Ca$_{3}$NiZrS$_{6}$ [C2/c] by ML-r²SCAN → cohesive energy 5.0 eV atom⁻¹
YNd$_{3}$N$_{4}$ [Cmmm] by ML-r²SCAN → cohesive energy 6.1 eV atom⁻¹
Ca$_{9}$Mg$_{9}$U$_{6}$B$_{4}$N$_{26}$ [P2$_{1}$/c] by ML-r²SCAN → cohesive energy 5.4 eV atom⁻¹
Sr$_{3}$Cd$_{2}$Sc$_{2}$P$_{2}$O$_{5}$ [I4/mmm] by ML-r²SCAN → cohesive energy 5.1 eV atom⁻¹
Li$_{2}$Re$_{2}$Si$_{9}$N$_{16}$ [P-1] by ML-r²SCAN → cohesive energy 5.8 eV atom⁻¹
Be$_{3}$Ga$_{2}$Ge$_{6}$O$_{18}$ [C2] by ML-r²SCAN → cohesive energy 5.2 eV atom⁻¹
CsGaGeTe$_{4}$ [P4/nbm] by ML-r2SCAN+rVV10 → cohesive energy 3.1 eV atom⁻¹
SbGa$_{3}$Se$_{4}$ [C2/m] by ML-r2SCAN+rVV10 → cohesive energy 3.3 eV atom⁻¹
La10Th5Te15As3 [P4/mmm] by ML-r²SCAN → cohesive energy 5.1 eV atom⁻¹
KLi3Te2 [C2/m] by ML-r²SCAN → cohesive energy 2.9 eV atom⁻¹
Sc$_{3}$Au$_{2}$Al$_{3}$ [P-62m] by ML-r²SCAN → cohesive energy 4.4 eV atom⁻¹
Al$_{2}$WC$_{2}$ [C2/c] by ML-r²SCAN → cohesive energy 6.2 eV atom⁻¹
FeCo2N [C2221] by ML-r²SCAN → cohesive energy 4.7 eV atom⁻¹
Ca$_{16}$Hg$_{7}$RhSi$_{8}$O$_{32}$ [Cmm2] by ML-r²SCAN → cohesive energy 5.4 eV atom⁻¹
Ti$_{10}$Si$_{6}$As [P-31m] by ML-r²SCAN → cohesive energy 5.5 eV atom⁻¹
HgSbAs2 [P-4m2] by ML-r2SCAN+rVV10 → cohesive energy 2.3 eV atom⁻¹